Approximate values from a learned model for possibly hypothetical materials (not calculations):

1. YSb on a c-BN(001) substrate: ML-DFT (r2SCAN) interfacial energy γ 3.5 J m⁻²
2. La4Rh3 on a Ga2AsP(110) substrate: ML-DFT (r2SCAN) interfacial energy γ -1.0 J m⁻²
3. ScGa on an InAlAs2(110) substrate: ML-DFT (r2SCAN) interfacial energy γ -0.4 J m⁻²
4. Sc2Sb on a BAs(001) substrate: ML-DFT (r2SCAN) interfacial energy γ -0.1 J m⁻²